Neural-network predictions for real and hypothetical materials:

monoclinic HfV₂O₅ (space group C2/c, No. 15) by ML-r2SCAN+U shifted to the HSE06 gap -> Abbe number 13.9
tetragonal LiHoTe₂ (space group I4, No. 79) by ML-r2SCAN shifted to the HSE06 gap -> Abbe number 8.0
monoclinic H₂₄RuC₁₅Br₂N₁₂O₉ (space group C2/m, No. 12) by ML-r2SCAN+rVV10 shifted to the HSE06 gap -> Abbe number 21.5
tetragonal K₅Ca₂I₄F₅ (space group I4/mcm, No. 140) by ML-r2SCAN+rVV10 shifted to the HSE06 gap -> Abbe number 33.3